Machine-learning estimates, not calculations

{"compound": "zinc tin antimonide (110) covered by ScNiBi(110)", "method": "estimated r²SCAN+rVV10", "interface separation energy [J m-2]": 1.88}
{"compound": "YCo5(10-10) covered by LaMg2(111)", "method": "estimated r²SCAN+rVV10", "interface separation energy [J m-2]": 3.54}
{"compound": "Pm-3m LiTl(100) on F-43m CdSe(110)", "method": "estimated r²SCAN+rVV10", "remark": "this method failed a lab check: work of separation", "interface separation energy [J m-2]": 0.94}
{"compound": "MgAl2Se4(0001) covered by HfRu(110)", "method": "estimated r²SCAN+rVV10", "remark": "this method failed a lab check: work of separation", "interface separation energy [J m-2]": 0.82}
{"compound": "silica(100) [P41212] covered by nickel(II) sulfide (11-20)", "method": "estimated r²SCAN+rVV10", "remark": "this method failed a lab check: work of separation", "interface separation energy [J m-2]": 1.28}
{"compound": "P-6m2 WC(10-11) on P6/mmm YSi2(11-20)", "method": "estimated r²SCAN+rVV10", "interface separation energy [J m-2]": 3.13}
{"compound": "C2/c Cu6Sn5(001) on Pm-3m TbZn(100)", "method": "estimated r²SCAN+rVV10", "interface separation energy [J m-2]": 2.76}
{"compound": "lithium zinc phosphide (110) covered by lithium fluoride (100)", "method": "estimated r²SCAN+rVV10", "interface separation energy [J m-2]": 0.45}
{"compound": "scandium niobate (11-1) covered by titanium monosilicide (001)", "method": "estimated r²SCAN+rVV10", "remark": "this method failed a lab check: work of separation", "interface separation energy [J m-2]": 1.71}
{"compound": "dysprosium chloride (001) covered by potassium magnesium fluoride (100)", "method": "estimated r²SCAN+rVV10", "interface separation energy [J m-2]": 0.21}
{"compound": "cubic zirconia(111) covered by TaNi2(110)", "method": "estimated r²SCAN+rVV10", "remark": "this method failed a lab check: work of separation", "interface separation energy [J m-2]": 1.68}
{"compound": "P-6m2 ZrTe(11-20) on F-43m BAs(111)A", "method": "estimated r²SCAN+rVV10", "remark": "this method failed a lab check: work of separation", "interface separation energy [J m-2]": 1.64}